Surrogate-model predictions

rock-salt TaC, C-vacancy-assisted migration of C-site Y
functional: estimated r2SCAN
migration barrier: 4.32 eV

4H-SiC [P6_3mc], pair made of an Ag dopant on a C site and a vanadium dopant on a Si site
functional: estimated HSE06
binding energy of the complex (Ag_C^- + vanadium_Si^- ⇌ (Ag_C-vanadium_Si)^2-, positive means attraction): 1.63 eV